Rough figures, taken from calculations and perturbed at random.

Turning to the complex formed by Li at an interstitial site and a La-on-Hf substitution (Liᵢ–La_Hf) in baddeleyite-type hafnium oxide (remark: some electrons of La_Hf–Li_i(-1) may be the host's own), the approximate r2SCAN meta-GGA binding energy (positive if they attract) (La_Hf(-1) + Li_i(0) → La_Hf–Li_i(-1)) amounts to 0.40 eV.
According to approximate r²SCAN (Ansatz, unrelaxed), the shift of the electron barrier for substitutional B on Si site 2 (4 Zr and 3 Si neighbors) in layer 1 of the a-Zr₀.₅₀Si₀.₅₀/Si interface (sample 4) equals 0.02 eV.
In this work, the conduction offset (film less substrate) for the rhombohedral LaAlO₃(10-14)/LaFeO₃(100) interface at the approximate r²SCAN+rVV10 with HSE06 band edges level is about 1.10 eV.
Based on approximate r²SCAN+rVV10 with HSE06 band edges, the hole barrier from the lower sheet into the upper for WSi2N4 on BiI3 (remark: this method failed a lab check: barrier for holes) is estimated at about -1.3 eV.
